Estimates from a network trained on simulations for real and hypothetical materials (not simulated directly)

A dilute Ir solute in Ni in Fm-3m was studied in ML-r2SCAN meta-GGA, where its E_sol relative to the pure solute element equals 0.13 eV.